Surrogate-model predictions

According to surrogate r2SCAN+rVV10, Pm-3m HoTl(100)/I4/mcm Nb5Si3(100) has a W_sep of 3.39 J/m².

At the surrogate r2SCAN+rVV10 level, Pm-3n Nb3Au(110)/Cc Cu2SiS3(010) (remark: this method failed a lab check: work of separation) shows a W_sep of 2.92 J/m².

According to surrogate r2SCAN+rVV10, P-3m1 TiSe2(0001) on R-3m HgIn(11-20) has a W_sep of 0.65 J/m².

According to surrogate r2SCAN+rVV10, I4/mcm Mo2B(211)/Pnma HfSi(110) has a W_sep of 3.58 J/m².

At the surrogate r2SCAN+rVV10 level, P4_2/mnm MgF2(100)/I4_1/a HfGeO4(001) shows a W_sep of 0.92 J/m².

At the surrogate r2SCAN+rVV10 level, Fm-3m CaS(100)/Fm-3m PbS(110) shows a W_sep of 0.56 J/m².

According to surrogate r2SCAN+rVV10, Cmmm BiTi8O7(010) on Fm-3m Co2MnGe(110) has a W_sep of 2.5 J/m².

At the surrogate r2SCAN+rVV10 level, Pmn2_1 Cu2ZnSiS4(110)/P6_3mc AlN(10-10) shows a W_sep of 0.95 J/m².

According to surrogate r2SCAN+rVV10, R-3m Y2C(10-14)/Cmce CoGe2(111) has a W_sep of 2.59 J/m².

According to surrogate r2SCAN+rVV10, P6_3/mmc BaNiO3(11-20)/P4_2/mnm ZnSb2O6(100) has a W_sep of 0.92 J/m².

At the surrogate r2SCAN+rVV10 level, I4_1/amd Sn(110)/P4/nmm BiOI(001) (remark: this method failed a lab check: work of separation) shows a W_sep of 0.33 J/m².

At the surrogate r2SCAN+rVV10 level, Fm-3m AcH2(111)/P6_3/mmc Ti2GaN(0001) shows a W_sep of 2.29 J/m².

According to surrogate r2SCAN+rVV10, Pm-3n V3Si(100)/F-43m YNiBi(110) (remark: this method failed a lab check: work of separation) has a W_sep of 2.49 J/m².

At the surrogate r2SCAN+rVV10 level, Fd-3m YIr2(100)/I-4 ZnAl2Te4(100) (remark: this method failed a lab check: work of separation) shows a W_sep of 2.27 J/m².

According to surrogate r2SCAN+rVV10, P6_3/m Nb3Se4(10-10)/Cmc2_1 Si2N2O(110) (remark: this method failed a lab check: work of separation) has a W_sep of 1.43 J/m².

According to surrogate r2SCAN+rVV10, P6_3/mmc SrCuAs(10-10)/Fm-3m MgO(100) has a W_sep of 0.66 J/m².